Machine-learning estimates, not calculations

ML-predicted r2SCAN+rVV10 predicts that P213 RhSi(100) on I4/mcm Hf2Si(001) has a separation work of 4.4 J m-2.

ML-predicted r2SCAN+rVV10 predicts that a hexagonal BaAgP(10-10)/cubic Ge(100) stack has a separation work of 1.4 J m-2.

ML-predicted r2SCAN+rVV10 gives a cubic Ir(110)/cubic LaN(100) stack (remark: this method failed a lab check: work of separation) a separation work of 2.8 J m-2.

ML-predicted r2SCAN+rVV10 gives a cubic NiAl(110)/tetragonal W2B(211) stack a separation work of 4.3 J m-2.

ML-predicted r2SCAN+rVV10 gives a L12 NbIr3(100)/tetragonal HgI2(001) stack (remark: this method failed a lab check: work of separation) a separation work of 1.9 J m-2.

ML-predicted r2SCAN+rVV10 predicts that a PbFCl-type CaHBr(001)/trigonal Ho2O2Se(01-11) stack has a separation work of 0.3 J m-2.

ML-predicted r2SCAN+rVV10 gives Fm-3m Ni(100) on I4/mmm Sr2ZnN2(001) (remark: this method failed a lab check: work of separation) a separation work of 1.2 J m-2.

ML-predicted r2SCAN+rVV10 predicts that Pm-3m ScPd3(111) on Pmc21 AlInN2(010) [wurtzite (10-10)] (remark: this method failed a lab check: work of separation) has a separation work of 2.5 J m-2.

ML-predicted r2SCAN+rVV10 gives a tetragonal Zn3P2(001)/cubic Cu3NbSe4(100) stack a separation work of 0.9 J m-2.

ML-predicted r2SCAN+rVV10 predicts that a B2 VTc(100)/AuCu3-type TmIn3(100) stack has a separation work of 3.2 J m-2.

ML-predicted r2SCAN+rVV10 gives a bcc Mo(100)/antiperovskite Ti3InN(100) stack a separation work of 4.5 J m-2.

ML-predicted r2SCAN+rVV10 predicts that an orthorhombic Pb2OClF(111)/tetragonal BaS3(100) stack has a separation work of 0.6 J m-2.

ML-predicted r2SCAN+rVV10 predicts that a cubic FeNi3(100)/orthorhombic CrB(111) stack has a separation work of 5.3 J m-2.

ML-predicted r2SCAN+rVV10 gives a Re(0001) coating on CuAl2-structured W2B(101) (remark: this method has passed no lab check, and failed one on pairs that react) an ideal work of separation (W_sep) of 5.5 J m-2.

ML-predicted r2SCAN+rVV10 predicts that Fd-3m HfW2(110) on P21/m HfSe3(001) (remark: this method failed a lab check: work of separation) has a separation work of 2.7 J m-2.

ML-predicted r2SCAN+rVV10 predicts that a hexagonal Ta4AlC3(0001)/tetragonal Pt3Ge(211) stack has a separation work of 5 J m-2.

ML-predicted r2SCAN+rVV10 predicts that an α-Ti3SiC2(0001)/cubic Sc3InN(100) stack has a separation work of 2.8 J m-2.

ML-predicted r2SCAN+rVV10 predicts that a Ni(111) coating on FeB-structured ZrSi(111) (remark: this method has passed no lab check, and failed one on pairs that react) has an ideal work of separation (W_sep) of 3.8 J m-2.

ML-predicted r2SCAN+rVV10 gives a B2 PrMg(110)/cubic CdF2(111) stack (remark: this method failed a lab check: work of separation) a separation work of 2.3 J m-2.

ML-predicted r2SCAN+rVV10 predicts that a trigonal Ti6O(10-10)/orthorhombic CsCuO(100) stack (remark: this method failed a lab check: work of separation) has a separation work of 2.1 J m-2.

ML-predicted r2SCAN+rVV10 gives a cubic YZn(100)/orthorhombic Bi2TeO6(010) stack (remark: this method failed a lab check: work of separation) a separation work of 6.6 J m-2.

ML-predicted r2SCAN+rVV10 predicts that a cubic YMg(110)/rhombohedral Ba3Nb2O8(0001) stack (remark: this method failed a lab check: work of separation) has a separation work of 1 J m-2.

ML-predicted r2SCAN+rVV10 gives Pnma Mg2SiO4(010) on R-3c AlF3(01-12) a separation work of 2 J m-2.

ML-predicted r2SCAN+rVV10 gives a rhombohedral BaSiF6(11-20)/cubic SrF2(111) stack a separation work of 0.5 J m-2.